README: all listed values are machine-learned estimates of what the stated method would give and should not be cited as calculations or measurements. Some random noise has been added.

The entry for the oxygen-hafnium pair (O<sub>F</sub>–Hf<sub>i</sub>) in cubic calcium difluoride records the surrogate DFT-HSE06 binding energy (positive if they attract) (between neutral defects) as 8.0 eV.
In the surrogate DFT-HSE06 description of interstitial H next to interstitial O in HfSiO4 (I41/amd), the binding energy (positive if they attract) (between neutral defects) is 3.2 eV.
At the surrogate DFT-HSE06 level, the binding energy of the complex (energy cost of separating the pair) for neutral defects for a defect pair of Si-site Nb and C-site Te in 4H-silicon carbide is 1.28 eV.
Note that the surrogate DFT-HSE06 complex binding energy for neutral defects (isolated defects minus complex) for a defect pair of a missing Cu atom and Ta in an interstitial position in cuprite Cu2O is 2.0 eV.
With surrogate DFT-HSE06, the binding energy (positive if they attract) (between neutral defects) for hafnium substituting for molybdenum next to arsenic substituting for sulfur in 2H-MoS2 is about -0.1 eV.
The surrogate DFT-HSE06 data give the binding energy of the complex for neutral defects (positive = bound) for Cl on As's site next to Cl on As's site in cubic BAs (F-43m) as 0.6 eV.
For the 1NN complex of an added Ta atom on top of the layer with an added B atom on top of the layer in 1L MoTe2 (remark: all defects neutral), surrogate DFT-HSE06 gives the binding energy as -0.03 eV.
Within surrogate DFT-HSE06, the binding energy (positive if they attract) (between neutral defects) for the H–H complex (H_i–H_O) in cuprite Cu2O comes to about 1.5 eV.
The surrogate DFT-HSE06 number for the binding energy (positive if they attract) (between neutral defects) of Zr on Mo's site next to interstitial Zr in 2H-MoS2 (P63/mmc) is about 1.90 eV.
The short answer is that the surrogate DFT-HSE06 binding energy of the complex (neutral pair from neutral constituents, positive if bound) for interstitial C next to interstitial S in monoclinic ZrO2 (P21/c) is 1.4 eV.
In the case of Bi on O's site next to interstitial Co in Cu2O (Pn-3m), the pairing energy (positive means attraction) for neutral defects from surrogate DFT-HSE06 is about 1.3 eV.
We consider Sc on Ga's site next to interstitial Hf in wurtzite GaN (P63mc), for which the surrogate DFT-HSE06 binding energy of the complex (isolated defects minus complex) for neutral defects is 0.7 eV.
Modelling the complex formed by a rhenium-for-indium substitution and an interstitial vanadium atom in InGaZnO4 (P2/m, an ordered alloy) with surrogate DFT-HSE06, one finds that the pair binding energy for neutral pair from neutral constituents (isolated defects minus complex) is 2.2 eV.
